* amorphous Si0.53Zr0.47OxNy (N/(N+O) = 0.46): ML-DFT-r2SCAN (remark: a learned potential made the glass) total dielectric constant (electronic + ionic) 15.3
* P-3m1 BaMg2Sb2(0001) on Fm-3m CaSe(100): ML-r²SCAN+rVV10 with HSE06 band edges E_v(BaMg2Sb2) - E_v(CaSe) 1.43 eV
* Al0.125Ga0.875P/GaAs0.9375P0.0625 on Ge(110): ML-HSE06 + SOC (remark: this method failed a lab check) E_c(GaAs0.9375P0.0625) - E_c(Al0.125Ga0.875P) -0.09 eV
* triclinic C13H8BrN3Pd [P-1, triclinic]: ML-DFT-HSE06 estimated E_gap 2.93 eV
* amorphous B19Ni17W64: ML-DFT-r2SCAN (remark: a learned potential made the glass) mass density 16.17 g/cm^3
* Ti3W/a-ZrO2 stack: ML-DFT-r2SCAN (remark: a learned potential made the glass) work of separation W_sep without relaxation 4.30 J/m2
* orthorhombic Cs3AsSe4 [Pnma, orthorhombic], (001) slab: ML-DFT-r2SCAN specific surface energy 0.17 J/m2
* LaHg6Te4 [Cc]: ML-r²SCAN+rVV10 bulk modulus B 33.4 GPa